A fitted model's guesses for real and hypothetical materials

crystal  space group  case  method  E$_{m}$ [eV]
Ba$_{4}$InN  Cmcm  N vacancy migration, path: the easiest  ML-r2SCAN on a learned potential's paths  1.47
NiAs-type IrTe  -  Ir vacancy migration, path: the easiest  ML-r2SCAN on a learned potential's paths  1.69
LaRuGe2  P21/m  Ge migration by the vacancy mechanism, path: the easiest  ML-r2SCAN on a learned potential's paths  1.24
Sc$_{2}$Sn$_{2}$O$_{7}$  Fd$\bar{3}$m  O vacancy migration, ion charge: -2, path: the easiest  ML-HSE06 on a learned potential's paths  0.63
ScGa$_{4}$  Im$\bar{3}$m  Ga diffusing interstitially, path: the easiest  ML-r2SCAN on a learned potential's paths  0.11
Al$_{2}$O$_{2}$(CN$_{2}$)  P$\bar{3}$m1  Al vacancy migration, ion charge: 3, path: the easiest  ML-HSE06 on a learned potential's paths  1.80
Y$_{3}$AsO$_{7}$  Cmcm  Y vacancy migration, ion charge: 3, path: the easiest  ML-r2SCAN on a learned potential's paths  2.48
CaGd2BeO5  Pna21  Ca migration by the interstitial mechanism, charge: 2, path: the easiest  ML-HSE06 on a learned potential's paths  0.51
Sr$_{4}$FeOsO$_{8}$  Cmmm  Sr vacancy migration, ion charge: 3, path: the easiest  ML-r2SCAN+U on a learned potential's paths  1.59
NaPrSnSe$_{3}$  C2  Na vacancy migration, ion charge: 1, path: the easiest  ML-HSE06 on a learned potential's paths  0.72
ScBaO$_{3}$  Pnma  O vacancy migration, path: the easiest  ML-r2SCAN+U on a learned potential's paths  0.79
TiNbSn  I4/mmm  Sn migration by the interstitial mechanism, path: the easiest  ML-r2SCAN on a learned potential's paths  0.52
GeO2  P42/mnm  O migration by the vacancy mechanism, charge: -2, path: the easiest  ML-HSE06 on a learned potential's paths  1.72
SrTi$_{2}$O$_{4}$  Cmcm  O diffusing interstitially, ion charge: -2, path: the easiest  ML-HSE06 on a learned potential's paths  0.35
Ba$_{3}$GeO  Pm$\bar{3}$m  Ba diffusing interstitially, ion charge: 2, path: the easiest  ML-r2SCAN on a learned potential's paths  0.08
SrPtRuO6  P312  Ru migration by the vacancy mechanism, path: the easiest  ML-r2SCAN on a learned potential's paths  2.16
W$_{4}$Co$_{2}$Si  Fd$\bar{3}$m  Si vacancy migration, path: the easiest  ML-r2SCAN on a learned potential's paths  2.39
Sr3H16C19O15  R3m  Sr migration by the vacancy mechanism, charge: 2, path: the easiest  ML-r2SCAN on a learned potential's paths  1.85
Y$_{2}$Hf$_{2}$O$_{7}$  Fd$\bar{3}$m  Y vacancy migration, ion charge: 3, path: the easiest  ML-HSE06 on a learned potential's paths  2.42
CaTiO$_{3}$  P4mm  Ca diffusing interstitially, ion charge: 2, path: the easiest  ML-r2SCAN on a learned potential's paths  0.55
body-centered cubic Pd  -  Pd vacancy migration, path: the easiest  ML-r2SCAN on a learned potential's paths  0.88
PbPd$_{3}$O$_{6}$  Cmmm  O vacancy migration, path: the easiest  ML-r2SCAN on a learned potential's paths  1.43
thoreaulite (SnTa$_{2}$O$_{6}$)  -  Sn vacancy migration, ion charge: 2, path: the easiest  ML-r2SCAN on a learned potential's paths  1.48
Sr$_{4}$GeS$_{5}$  I4  Sr vacancy migration, ion charge: 2, path: the easiest  ML-HSE06 on a learned potential's paths  1.19
Ba2Cr5C3N4  P3m1  Ba migration by the interstitial mechanism, path: the easiest  ML-r2SCAN on a learned potential's paths  0.93
Ba5Sb  P4/mmm  Ba migration by the interstitial mechanism, path: the easiest  ML-r2SCAN on a learned potential's paths  0.14
Ca3Fe2F12  P63/mmc  Ca migration by the vacancy mechanism, charge: 2, path: the easiest  ML-HSE06 on a learned potential's paths  1.33
LaGdFe$_{6}$O$_{12}$  P3  O vacancy migration, ion charge: -2, path: the easiest  ML-r2SCAN on a learned potential's paths  0.67
OsO4  I-42m  O migration by the vacancy mechanism, charge: 3, path: the easiest  ML-r2SCAN on a learned potential's paths  0.70
Hg$_{3}$BeS$_{4}$  I$\bar{4}$2m  Be vacancy migration, ion charge: 2, path: the easiest  ML-r2SCAN on a learned potential's paths  1.55
Sr$_{6}$PdO$_{8}$  Fm$\bar{3}$m  Sr vacancy migration, ion charge: 2, path: the easiest  ML-HSE06 on a learned potential's paths  1.00
C$_{18}$H$_{17}$FO$_{2}$S  P$\bar{1}$  F diffusing interstitially, ion charge: -1, path: the easiest  ML-HSE06 on a learned potential's paths  0.64